Approximate values: calculated results with some random noise added.

Note that the approximate r2SCAN meta-GGA segregation energy at the most favorable site for phosphorus in titanium at 600 K is -0.65 eV.
Within the approximate r2SCAN meta-GGA approximation, the segregation energy at the most favorable site for tungsten in silver at 450 K takes the value about 0.3 eV.
We consider W solute in hcp Co at 400 K, for which the approximate r2SCAN meta-GGA segregation energy at the most favorable site is about -0.5 eV.
Checked the approximate r2SCAN meta-GGA segregation energy at the most favorable site for hydrogen in iridium at 550 K and got about -0.7 eV.
Our approximate r2SCAN meta-GGA estimate of the segregation energy at the most favorable site for barium in molybdenum at 650 K is -3.10 eV.
Method: approximate r2SCAN meta-GGA; property: segregation energy at the most favorable site; structure: tellurium in rhodium at 700 K; value: -1.0 eV.
What does approximate r2SCAN meta-GGA give for the segregation energy at the most favorable site of tin in aluminum at 600 K? -1.13 eV.
We consider Ir in hcp Co at 750 K, for which the approximate r2SCAN meta-GGA segregation energy at the most favorable site is about 0.1 eV.
As for manganese in tantalum at 400 K, the segregation energy at the most favorable site with approximate r2SCAN meta-GGA comes out at -0.88 eV.
Our approximate r2SCAN meta-GGA estimate of the segregation energy at the most favorable site for tungsten in silver at 450 K is -0.36 eV.
